Output of a DFT surrogate for real and hypothetical materials (not simulated directly).

Formula & Symmetry & Method & Remark & Result \\
\hline
film of BePd on InP(110) & - & ML-r2SCAN with HSE06 band edges & this method failed a lab check & φBp 1.0 eV \\
AuPd₂F₁₁ & Ibam & ML-r2SCAN+rVV10 & - & E_coh 2.9 eV atom⁻¹ \\
AlRhMgLa & Cmc2₁ & ML-DFT-r2SCAN & - & imaginary dielectric function ε2(633 nm) 19 \\
Mo₂Bi₂FeSr₄O₁₅ & P321 & ML-r2SCAN+U & - & hole effective mass along [001] 1.4 m0 \\
Pd₂LaP & Cmcm & ML-DFT-r2SCAN & - & maximum plasma frequency 4.2 eV \\
AuRh₂PtNi₂ & Pmm2 & ML-DFT-r2SCAN & - & mass-specific isochoric heat capacity at 298 K 0.20 J g⁻¹ K⁻¹ \\
Nd₃Si₂O₆Cl₅ & C2/m & ML-r2SCAN shifted to the HSE06 gap & - & direct-transition absorption coefficient α(589 nm) 0 per μm \\
GdSnZr₄N₂ & P6̄m2 & ML-DFT-r2SCAN & - & reflectance dip wavelength 579 nm \\